Estimated by a model fitted to DFT

Compound  Case  Theory  Binding energy (positive if they attract) (Si_O(+1) + Y_Hf(-1) → Si_O–Y_Hf(0)) [eV]
monoclinic HfO2  complex of the Si-on-O substitution and substitutional Y on the Hf site at nearest-neighbour separation  ML-estimated HSE06  0.65